Estimates, from a fitted model

# ML-estimated formation enthalpy [eV/atom]; ML-estimated volume per atom [Å³]; ML-estimated thermal conductivity k [W/(cm K)]
GaIn2Sb2As: -0.21 30 0.0397
Fe13Rb: 0.08 13.8 0.187
MgPdTe [P213]: -0.82 21 0.0212
Zr2Mg5N6 [C2/m, No. 12]: -1.35 11.7 0.060
Hg0.8Zn0.2O: -0.69 15.2 0.0212
CoBrO4: -0.43 14.2 0.0289
InAs3: -0.09 23 0.0174
Sn2La7: -0.51 34 0.076